These calculated values have been blurred a little, so none is exact

The Al-on-Hf substitution with F at a site normally held by O as its nearest neighbour in monoclinic HfO2 (P21/c) was studied in approximate HSE06, where its binding energy of the complex formed via Al_Hf(-1) + F_O(+1) → Al_Hf–F_O(0) equals 0.32 eV.